Q: What does ML-r²SCAN+rVV10 give for Vac_P⁰ in cubic GaP (space group F-43m) (P-rich)?
A: The formation enthalpy is 4.24 eV.

Task: estimate the ML-HSE06 result for a neutral S vacancy in Cu2AgMnS4 (space group Pmn21) (S-rich).
Answer: formation enthalpy 1.32 eV

Q: What does ML-r2SCAN give for Vac_O⁰ in huntite-type SmGa3(BO3)4 (O-rich)?
A: The formation enthalpy is 5.91 eV.

Task: estimate the ML-r2SCAN result for Vac_N⁰ in trigonal HoScHfN3 (space group P3m1) (N-rich).
Answer: formation enthalpy 4.44 eV